However they are worded, all statements below give machine-learned estimates of the named method's results, not calculations or measurements. Some random noise has been added.

The value we adopt for the ML-estimated HSE06 overall binding energy of a vacancy decorated with one In and two B on adjacent substitutional sites in Si (remark: all defects neutral) is 3.5 eV.
For the defect binding energy (pair and separate parts all uncharged, positive means bound) for substitutional Co immediately neighbouring substitutional W on the Si site in silicon, the ML-estimated HSE06 value is 1.48 eV.
The value we adopt for the ML-estimated HSE06 binding energy (cost of moving the two defects far apart, all species neutral) of the Cd_Ge substitutional defect as a nearest neighbour of a single Ag interstitial in germanium is about 1.56 eV.
ML-estimated HSE06 predicts the defect-defect binding energy for substitutional Se on the Si site and a single Ni atom replacing Ge side by side in SiGe, ordered as zinc blende (the real alloy is random) (remark: all defects neutral) to be 2.4 eV.
Entry for the Nb interstitial next to a vacant Ge site in SiGe, ordered as zinc blende (the real alloy is random): ML-estimated HSE06 binding energy (cost of moving the two defects far apart, all species neutral) = 2.42 eV.
Method: ML-estimated HSE06; property: neutral binding energy (referenced to the two isolated neutral defects, positive if pairing is favoured); structure: Hf occupying one Si site and Zn on the Si sublattice on neighbouring sites in SiGe, ordered as zinc blende (the real alloy is random); value: about 0.5 eV.
System: SiGe, ordered as zinc blende (the real alloy is random) with the Nb-on-Ge substitution sitting right next to one Ni atom in place of a host Si atom; functional: ML-estimated HSE06; binding energy (separated minus paired, all defects neutral): 2.0 eV.
Entry for a single Zr atom replacing Si directly beside the Ag_i defect in SiGe, ordered as zinc blende (the real alloy is random): ML-estimated HSE06 defect binding energy (pair and separate parts all uncharged, positive means bound) = 2.13 eV.
The short answer is that the ML-estimated HSE06 interstitial binding energy (relative to the existing neutral cluster and a distant neutral interstitial, positive if bound) for the defect in silicon made by adding an interstitial H atom to a cluster of three Te substituted next to a vacancy is about 2.4 eV.
For reference, the ML-estimated HSE06 association energy (energy released on pairing, with all species neutral) for the F interstitial and the Cu interstitial on neighbouring sites in Si (Fd-3m) is 0.9 eV.
The value we adopt for the ML-estimated HSE06 binding energy (energy released when two neutral defects form a neutral pair) of the Ba_Si substitutional defect adjacent to Mo on the Si sublattice in Si (Fd-3m) is about 2.2 eV.
The ML-estimated HSE06 value of the neutral-pair binding energy (positive when the pair is more stable than its separate neutral parts) for interstitial Li adjacent to Na on the Si sublattice in silicon is 2.22 eV.
The ML-estimated HSE06 value of the complex binding energy (sum of the two neutral formation energies minus that of the neutral pair) for an extra vanadium atom between lattice sites and Ni substituting for Si in adjacent positions in the SiGe, ordered as zinc blende (the real alloy is random) lattice is 1.9 eV.
The ML-estimated HSE06 functional places the binding energy (cost of moving the two defects far apart, all species neutral) for the 1NN complex of a single Co interstitial with a single Zr atom replacing Ge in germanium at about 1.8 eV.
At the ML-estimated HSE06 level, the neutral binding energy (referenced to the two isolated neutral defects, positive if pairing is favoured) for Fe at a site normally held by Si paired with Na on the Ge sublattice at nearest-neighbour distance in SiGe, ordered as zinc blende (the real alloy is random) is 1.4 eV.
The ML-estimated HSE06 value of the defect-defect binding energy for a defect pair in SiGe with Nb occupying one Ge site next to the Au interstitial (remark: all defects neutral) is about 3.3 eV.
For a system consisting of W at an interstitial site next to a single Cu atom replacing Si in silicon, the ML-estimated HSE06 defect binding energy (pair and separate parts all uncharged, positive means bound) is 2.0 eV.
Q: What is the ML-estimated HSE06 defect-pair binding energy for the nearest-neighbour pair of substitutional Au on the Si site and the Pd_Ge substitutional defect in SiGe (remark: all defects neutral)? A: 0.26 eV.
